Estimates, from a fitted model

For each compound: ML-estimated melting temperature [kelvin]; ML-estimated formation energy [eV/atom]
CuFe2Cl6 = 713 -1.04
Sr2Ca(BO3)2 = 1704 -3.20
Ti3Mo7Ru3 = 2315 -0.32
SiCd2 = 854 0.02
Ba2TaN3 = 1796 -1.28
Ta0.4W0.6 = 3224 -0.10
Mn2Ge = 1212 -0.18
PtBiSn = 1069 -0.38
AgBSe2 = 929 -0.17
Nb0.92Zr0.08 = 2391 -0.03
Ba4PrFe3O10 = 1851 -2.64
CrAg(TaS3)2 = 1482 -0.93
Rb3CrBr6 = 855 -1.65
Co2Nb5 = 1738 -0.11
Rb3YbI6 = 894 -1.67
KTlInTeBr5 = 651 -1.04
Be3Tl4Si = 747 0.25
K3Fe4F15 = 1048 -2.75
RbSbO3 = 1679 -1.84
La5Al3 = 1229 -0.39
Lu3NiMo6O22 = 1566 -2.42
LaSn2Pd = 1502 -0.86
CeNa2 = 599 0.08
Ir2S = 1857 -0.11
MnInPt = 1450 -0.48
Cu3BiS4 = 952 -0.29
CaTiHgO4 = 1466 -2.56
Nd3AgSiS7 = 1561 -1.76
CdCo = 1155 0.12
SrAs2 = 1307 -0.82
YbNiS2 = 1577 -1.44
In2Co3Se2 = 1150 -0.28